# Output of a DFT surrogate

ML-r²SCAN+SOC run on C₇H₈O₂Se₂ (P1) finished: conduction-band spin-splitting coefficient α = 0.0861 eV Å
ML-r²SCAN+SOC run on Fr2NaSc3GaBi3 (P-1) finished: conduction-band spin-splitting coefficient α = 0.0000 eV Å
ML-r²SCAN+SOC run on KGdF4 (P21/m) finished: conduction-band spin-splitting coefficient α = 0.0000 eV Å
ML-r²SCAN+SOC run on Rb₂BrI (R3̄m) finished: conduction-band spin-splitting coefficient α = 0.0000 eV Å
ML-r²SCAN+SOC run on Cs2SnCu2Cl6 (C2/m) finished: conduction-band spin-splitting coefficient α = 0.0000 eV Å
ML-r²SCAN+SOC run on C₆H₆AgBrN₄O₄ (P1̄) finished: conduction-band spin-splitting coefficient α = 0.0000 eV Å
ML-r²SCAN+SOC run on C₂₈H₃₄N₄O₂ (P1̄) finished: conduction-band spin-splitting coefficient α = 0.0000 eV Å
ML-r²SCAN+SOC run on TiPtP₂O₇ (Imma) finished: conduction-band spin-splitting coefficient α = 0.0000 eV Å